NbPd4Zn5 in #123 by ML-DFT (r2SCAN) → R at λ = 550 nm 57.2 %
Ba2RhAuZn6 in #166 by ML-DFT (r2SCAN) → R at λ = 550 nm 49.1 %
AuSnSb2 in #12 by ML-DFT (r2SCAN) → R at λ = 550 nm 78.7 %
TiIr3W2 in #42 by ML-DFT (r2SCAN) → R at λ = 550 nm 56.3 %
Fe2Pd2AsSb in P4mm by ML-DFT (r2SCAN) → R at λ = 550 nm 49.4 %
Y8NiPd2 in #194 by ML-DFT (r2SCAN) → R at λ = 550 nm 52.3 %
MgAuCu2Zn2 in #164 by ML-DFT (r2SCAN) → R at λ = 550 nm 68.1 %
LaSnZn2 in #63 by ML-DFT (r2SCAN) → R at λ = 550 nm 56.7 %
Y3Pd4Mn2 in C2/m by ML-DFT (r2SCAN) → R at λ = 550 nm 49.4 %
VMgSi in #43 by ML-DFT (r2SCAN) → R at λ = 550 nm 49.3 %
Mg4ZnGa2 in #166 by ML-DFT (r2SCAN) → R at λ = 550 nm 73.6 %
CaYRhAg in P4mm by ML-DFT (r2SCAN) → R at λ = 550 nm 52.4 %
ScLi2Cr in Cmcm by ML-DFT (r2SCAN) → R at λ = 550 nm 56.1 %
MnAl2CrGe2 in #47 by ML-DFT (r2SCAN) → R at λ = 550 nm 49.3 %
CaPdCu2Si4 in #166 by ML-DFT (r2SCAN) → R at λ = 550 nm 46.8 %
NiRh2 in #71 by ML-DFT (r2SCAN) → R at λ = 550 nm 77.4 %
Y2GaAs in Cmcm by ML-DFT (r2SCAN) → R at λ = 550 nm 40.5 %
YGa5Au2 in #71 by ML-DFT (r2SCAN) → R at λ = 550 nm 68.1 %
Sc4TiZnAg2 in #123 by ML-DFT (r2SCAN) → R at λ = 550 nm 45.2 %
YTaSi3 in P63/mmc by ML-DFT (r2SCAN) → R at λ = 550 nm 50.3 %
VCoGa in P-62m by ML-DFT (r2SCAN) → R at λ = 550 nm 60.6 %
ZnRuPtY in #47 by ML-DFT (r2SCAN) → R at λ = 550 nm 52.9 %
Ca5Ge in Cmmm by ML-DFT (r2SCAN) → R at λ = 550 nm 50.7 %
Ti2Rh4Ir2C in #139 by ML-DFT (r2SCAN) → R at λ = 550 nm 61.5 %